Neural-network predictions for real and hypothetical materials (not simulated directly)

Task: estimate the ML-r²SCAN+rVV10 result for the (001) surface of Ag3BiAs4 [C2/m].
Answer: surface energy σ 0.63 J/m2